Provenance: each value below was estimated by a machine-learned model emulating the named method, and none was calculated or measured. Some random noise has been added.

As for the (Br$_\text{N}$ + Li$_\text{Al}$) complex in AlN, the binding energy (positive if they attract) (between neutral defects) with ML-estimated HSE comes out at 6.2 eV.
Within the ML-estimated HSE approximation, the defect-defect binding energy for carbon substituting for Se and calcium substituting for Mo on neighbouring sites in molybdenum diselenide monolayer (remark: all defects neutral) takes the value 1.2 eV.
ML-estimated HSE pairing energy for neutral pair from neutral constituents (energy cost of separating the pair) for a complex of a boron interstitial defect and a ruthenium interstitial defect in cubic GaAs: 1.93 eV.
The table lists the ML-estimated HSE binding energy (energy released when two neutral defects form a neutral pair) for a complex of the germanium-on-Mo substitution and the V_Se defect at nearest-neighbour separation in molybdenum diselenide monolayer as about 2.9 eV.
Property: pairing energy (neutral pair from neutral constituents, positive means attraction); system: a vacancy–nickel defect pair (v_O–Ni_Cu) in Cu₂O (Pn-3m); ML-estimated HSE value: about 0.6 eV.
Within the ML-estimated HSE approximation, the binding energy for neutral pair from neutral constituents (positive if bound) for the silicon–iron complex (Si_As–Fe_B) in zinc-blende boron monoarsenide takes the value 0.8 eV.
The ML-estimated HSE value of the association energy (neutral pair from neutral constituents, energy cost of separating the pair) for Cl on O's site next to interstitial Cl in theta-Al2O3 (C2/m) is about 2.9 eV.
At the ML-estimated HSE level, the binding energy (isolated defects minus complex) for neutral defects for a Nb interstitial defect neighboring a Co-on-Sc substitution in cubic Sc₂O₃ (#206) is 3.84 eV.
For interstitial Hf next to interstitial Zn in beta-Si3N4 (P63/m), ML-estimated HSE gives the association energy (neutral defects, positive means attraction) as about 1.5 eV.
The predicted binding energy E_b (positive = bound) for neutral pair from neutral constituents for As on O's site next to H on O's site in alpha-SnO (P4/nmm), using ML-estimated HSE, is 0.8 eV.
[ML-estimated HSE] The binding energy (positive if they attract) (between neutral defects) for the Se-Cd pair (Se_O–Cd_Si) in zirconium silicate (I41/amd) is 3.2 eV.
Method: ML-estimated HSE; property: binding energy (energy released when two neutral defects form a neutral pair); structure: a vacancy left by a missing S atom adjacent to the chlorine-on-S substitution in tungsten disulfide monolayer; value: 1.2 eV.
The pair dissociation energy (energy needed to split the neutral pair into isolated neutral defects) for molybdenum disulfide monolayer with one nickel atom adsorbed on the sheet sitting right next to a single phosphorus atom replacing S, according to ML-estimated HSE, is about 2.1 eV.
In the ML-estimated HSE description of the complex formed by a substitutional F impurity at the C site and a substitutional vanadium impurity at the Si site in 3C-SiC (F-43m, cubic), the complex binding energy (positive means attraction) for neutral pair from neutral constituents is about 1.43 eV.
The ML-estimated HSE number for the pair binding energy for neutral pair from neutral constituents (energy released on pairing) of the O_i-Sc_i complex in rutile titanium(IV) oxide is 2.8 eV.
For the binding energy (positive if they attract) (between neutral defects) of the vacancy–Be complex (V_N–Be_N) in sinoite (disilicon dinitride oxide), ML-estimated HSE yields 1.39 eV.
